Learned estimates of DFT results:

Calculations on beryllium telluride (001) contacted by scandium dodecaboride with ML-r2SCAN yield an interface energy of 1.51 J/m2. With ML-r2SCAN, we obtain for zinc oxide (10-10) contacted by cobalt disilicide an interface energy of 0.44 J/m2.